Estimated by a model fitted to DFT

I41md NbP(101) on Fm-3m Li2Se(110)
functional: surrogate r2SCAN+rVV10
remark: this method failed a lab check: work of separation
work of separation: 1.25 J/m²